Surrogate-model predictions

| formula | theory | remark | result |
|---|---|---|---|
| P-3m1 PtTe2(0001) on P63/m Ba4Ta2O9(0001) | surrogate r²SCAN+rVV10 | this method failed a lab check: work of separation | work of interfacial separation 0.3 J m-2 |
| tantalum digermanide (101̄0) (P6₂22) on top of beryllium(101̄0) (P6₃/mmc) | surrogate r²SCAN+rVV10 | - | work of interfacial separation 2.8 J m-2 |
| lithium(100) (Im3̄m) on top of potassium uranate (001) (I4/mmm) | surrogate r²SCAN+rVV10 | this method failed a lab check: work of separation | work of interfacial separation 0.6 J m-2 |
| zirconia(100) (P4₂/nmc) on top of iron trigallide (101) (P4₂/mnm) | surrogate r²SCAN+rVV10 | - | work of interfacial separation 1.4 J m-2 |
| niobium arsenide (001) (I4₁md) on top of Mo₃B₂(110) (P4/mbm) | surrogate r²SCAN+rVV10 | - | work of interfacial separation 5.1 J m-2 |
| thulium oxyiodide (001) (P4/nmm) on top of gallium oxide (100) (C2/m) | surrogate r²SCAN+rVV10 | - | work of interfacial separation 0.3 J m-2 |
| Rh(111) on Ta2B(101) (CuAl2 structure) | surrogate r²SCAN+rVV10 | this method has passed no lab check, and failed one on pairs that react | work of separation (WoS) 5.5 J m-2 |
| niobium arsenide (001) (I4₁md) on top of cadmium sulfide (110) (F4̄3m) | surrogate r²SCAN+rVV10 | this method failed a lab check: work of separation | work of interfacial separation 2.3 J m-2 |
| Cmcm LaRh(001) on Im-3m W(110) | surrogate r²SCAN+rVV10 | - | work of interfacial separation 3.2 J m-2 |
| SmRh(110) (Pm3̄m) on top of vanadium nitride (100) (Fm3̄m) | surrogate r²SCAN+rVV10 | - | work of interfacial separation 2.5 J m-2 |
| silver(100) (Fm3̄m) on top of lanthanum dihydride (110) (Fm3̄m) | surrogate r²SCAN+rVV10 | - | work of interfacial separation 1.3 J m-2 |
| CuAu₃(110) (Pm3̄m) on top of YNiSb(110) (F4̄3m) | surrogate r²SCAN+rVV10 | this method failed a lab check: work of separation | work of interfacial separation 2.3 J m-2 |
| tantalum disulfide (0001) (P6₃/mmc) on top of copper gallium diselenide (101) (I4̄2d) | surrogate r²SCAN+rVV10 | this method failed a lab check: work of separation | work of interfacial separation 0.4 J m-2 |
| Fm-3m Au(111) on Fd-3m Bi2Sn2O7(110) | surrogate r²SCAN+rVV10 | this method failed a lab check: work of separation | work of interfacial separation 0.6 J m-2 |
| Be(0001) on RhSi(110) (FeSi structure) | surrogate r²SCAN+rVV10 | this method has passed no lab check, and failed one on pairs that react | work of separation (WoS) 2.6 J m-2 |
| dimolybdenum carbide (010) (Pbcn) on top of SrSn(010) (Cmcm) | surrogate r²SCAN+rVV10 | - | work of interfacial separation 2.1 J m-2 |
| platinum(111) in contact with tungsten disilicide (101) | surrogate r²SCAN+rVV10 | this method has passed no lab check, and failed one on pairs that react | work of separation (WoS) 4.5 J m-2 |
| SrMg(100) (Pm3̄m) on top of rubidium azide (112) (I4/mcm) | surrogate r²SCAN+rVV10 | this method failed a lab check: work of separation | work of interfacial separation 0.6 J m-2 |
| barium stannate (110) (Pm3̄m) on top of barium titanate (100) (Amm2) | surrogate r²SCAN+rVV10 | - | work of interfacial separation 1.5 J m-2 |
| cadmium bromide (0001) (P6₃mc) [4H polytype] on top of molybdenum disulfide (0001) (R3m) | surrogate r²SCAN+rVV10 | - | work of interfacial separation 0.2 J m-2 |
| sodium(100) (Im3̄m) on top of nickel(111) (Fm3̄m) | surrogate r²SCAN+rVV10 | - | work of interfacial separation 1.4 J m-2 |
| lead sulfide (100) (Fm3̄m) on top of copper(I) iodide (100) (F4̄3m) | surrogate r²SCAN+rVV10 | - | work of interfacial separation 0.5 J m-2 |
| pentatitanium trisilicide (101̄1) (P6₃/mcm) on top of LaCd(100) (Pm3̄m) | surrogate r²SCAN+rVV10 | - | work of interfacial separation 2.6 J m-2 |
| silicon(100) (Fd3̄m) on top of CdZnTe₂(001) (P4̄m2) [zincblende (100)] | surrogate r²SCAN+rVV10 | - | work of interfacial separation 1.1 J m-2 |